Surrogate-model predictions for materials that may not exist (not calculations)

- Y3Zr deposited on a-HfO2, with 7 interfacial O atoms per nm²: ML-r²SCAN (remark: a learned potential made the glass; this method failed a lab check) effective work function 3.30 eV